Estimates, from a fitted model

# ML-estimated elastic constant C11 [gigapascals]; ML-estimated coefficient of linear thermal expansion [×10⁻⁶ K⁻¹]
Fe₀.₅₂Re₀.₄₈ intermetallic: 445 7.5
Ar₀.₉Eu₀.₁: 9.6 41.8
K3AsS3: 31.8 31.9
VCu₂ intermetallic: 223 12.5
Si₀.₀₀₉₅Ge₀.₉₄₀₅Se (P6₃mc): 79 13.5
BiFe intermetallic: 110 17.1
sodium zirconium oxide (Na₄Zr₅O₁₂): 234 10.0
Al₀.₈Co₂.₅₂₈W₀.₈₈Au₃.₇₉₂ intermetallic: 241 12.5
Ga2CoHg2O6: 180 8.4
CrAlCu₂ intermetallic: 141 15.3
Nb₃.₅₇Mg₀.₄₃ intermetallic: 221 8.3
europium strontium telluride (Eu₀.₉Sr₀.₁Te): 87 14.3
strontium chromium oxide (SrCrO₂): 203 11.7
Mg₀.₉₈Cu₀.₀₂O₂H₂: 155 14.4
barium strontium manganese oxide (Ba₀.₃Sr₀.₇MnO₃): 207 10.5
Hf₀.₆Zr₀.₄ intermetallic: 161 6.1